ML-r2SCAN+rVV10 predicts that monoclinic AlI3F6(1 0 0) surface (space group C2/c) has an IP of 6.60 eV. ML-r²SCAN predicts that rhombohedral BaSc2GeO6(0001) surface (space group R-3) has an IP of 3.49 eV. ML-r2SCAN+U+rVV10 predicts that monoclinic MgVP2O7(1 3 1) surface (space group P2_1/c) has an IP of 4.31 eV. ML-r²SCAN gives cubic Na3VSe4(1 1 0) surface (space group I-43m) an IP of 4.61 eV.